ML estimates for known or invented materials (not first-principles results)

With ML-r2SCAN meta-GGA, we obtain for rhombohedral SrAlZn3Ir5 in No. 166 an elastic constant (C11) of 289 GPa.

With ML-r2SCAN meta-GGA, we obtain for monoclinic LaCO3 in No. 11 an elastic constant (C11) of 185 GPa.

With ML-r2SCAN+rVV10, we obtain for GeS in C2 an elastic constant (C11) of 46 GPa.

Calculations on hexagonal Sc6MnZr2 in No. 189 with ML-r2SCAN meta-GGA yield an elastic constant (C11) of 109 GPa.